Caption: TbPdAs2 unit cell. ML-estimated Debye temperature: 260 K.
Caption: Sr2Ca3InCo4As7 unit cell. ML-estimated Debye temperature: 350 K.